compound & space group & case & method & remark & result \\
\hline
melt-quenched amorphous Ta$_{0.53}$Y$_{0.47}$O$_{2.03}$ & - & - & ML-r²SCAN+rVV10 & a learned potential made the glass & E-modulus 105 GPa \\
LaB$_9$ & P-3m1 & (0001) surface & ML-r²SCAN+D4 & - & γ$_{surf}$ 2.5 J/m^2 \\